Machine-learning estimates, not calculations

formula & space group & system & functional & migration barrier [eV] \\
\hline
BeO & P63mc & Fe migration by the interstitial mechanism, wurtzite, charge +1 & ML-predicted HSE06 hybrid DFT & 0.93 \\
WS$_2$ & P6$_3$/mmc, hexagonal & Pd$_{i}$ migration, bulk 2H, +1 charge state & estimated HSE06 hybrid DFT & 0.79 \\
SiO2 & P3221 & As migration by the vacancy mechanism, α-quartz, on O's site, paired with a vacancy of O, charge +1 & ML-estimated r2SCAN meta-GGA & 3.99 \\
HfO$_2$ & P2$_1$/c, monoclinic & Lu$_{i}$ migration, monoclinic, +3 charge state & ML-estimated r2SCAN meta-GGA & 2.28 \\
SiC & P63mc & O migration by the interstitial mechanism, 4H, charge +2 & estimated r2SCAN meta-GGA & 2.9 \\
YOF & R-3m & Nb migration by the interstitial mechanism, rhombohedral, charge +3 & ML-estimated r2SCAN meta-GGA & 2.19 \\
CaF$_2$ & Fm$\bar{3}$m, cubic & Lu$_{i}$ migration, fluorite-type, +3 charge state & ML-estimated r2SCAN meta-GGA & 3.06 \\
Co & P6$_3$/mmc, hexagonal & N$_{i}$ migration, hcp & ML-estimated r2SCAN meta-GGA & 1.23 \\
TiO$_2$ & I4$_1$/amd, tetragonal & Ru$_{i}$ migration, anatase, +3 charge state & ML-r2SCAN meta-GGA & 1.37 \\
BN & P6$_3$/mmc, hexagonal & I–vacancy pair moving on the N sublattice, hexagonal, +3 charge state & ML-estimated HSE06 hybrid DFT & 5.73 \\
SnO & P4/nmm, tetragonal & Ta$_{i}$ migration, tetragonal, +3 charge state & ML-HSE06 hybrid DFT & 1.28 \\
Y$_3$Al$_5$O$_{12}$ & Ia$\bar{3}$d, cubic & Sn$_{i}$ migration, garnet, +2 charge state & ML-predicted r2SCAN meta-GGA & 1.02 \\
InGaAs$_2$ & P$\bar{4}$m2, tetragonal & W$_{i}$ migration, ordered zinc-blende, +4 charge state & ML-estimated HSE06 hybrid DFT & 1.6 \\
ZnTe & F$\bar{4}$3m, cubic & Ti$_{i}$ migration, zinc-blende, +4 charge state & ML-HSE06 hybrid DFT & 1.64 \\
Ga2O3 & C2/m & La migration by the vacancy mechanism, β-phase, on Ga's site, paired with a vacancy of Ga, charge -3 & ML-predicted r2SCAN meta-GGA & 2.31 \\
AlN & P63mc & He migration by the interstitial mechanism, wurtzite, charge +2 & estimated HSE06 hybrid DFT & 1.73 \\